- HfGe5 [P6322, #182]: ML-r2SCAN CIELAB lightness 85.0
- Sr4Sb2O [I-42d, #122]: ML-r²SCAN shifted to the HSE06 gap nc(589 nm) 3.22